Estimated by a model fitted to DFT

Calcium replacing a gallium atom paired with interstitial oxygen in zinc-blende GaAs was studied in surrogate HSE06, where its binding energy (positive if they attract) (Fermi level at the conduction band's bottom) equals 0.28 eV.
An interstitial Na atom directly beside C at a site normally held by O in monoclinic HfO2 was studied in estimated HSE06, where its fixed-charge binding energy for C_O(+1) + Na_i(+1) → C_O–Na_i(+2) equals 0 eV.